Machine-learning estimates:

LiMgInF6 [P321], (21-31) surface, from the bulk band edges; ML-DFT-r2SCAN; VBM depth below vacuum: 10.2 eV
Ba2SrAl4Fe2S12 [I422, No. 97]; ML-DFT-r2SCAN; effective mass of electrons: 16 mₑ
Fe2PdS4 [P21/c, No. 14], temperature: 300; ML-r2SCAN+rVV10; isotope-pure κph at T = 300 K, averaged over directions (BTE, r2SCAN): 5 W/(m·K)
Fm-3m MgS(100) on Cm ScAl3N4(010) [wurtzite (11-20)]; ML-r2SCAN+rVV10 with HSE06 band edges; band offset VBM(MgS) − VBM(ScAl3N4): 0.3 eV
YGaO3 [R3c, No. 161]; ML-DFT-r2SCAN; G: 69 GPa
Si0.0625Ge0.84375Sn0.09375/Al0.5Ga0.5P heterojunction on In0.625Ga0.375P(110); ML-HSE06 + SOC (remark: this method failed a lab check); band offset VBM(Si0.0625Ge0.84375Sn0.09375) − VBM(Al0.5Ga0.5P): 1.2 eV
Mg2Al2SiO7 [Pm, No. 6]; ML-DFT-r2SCAN (remark: without LO-TO splitting); highest optical phonon frequency at Γ: 1027 cm-1
amorphous Si0.62Mg0.21Al0.1W0.07O1.81; ML-r2SCAN with HSE06's shift (remark: a learned potential made the glass; this method failed a lab check); estimated Tauc band gap: 5.2 eV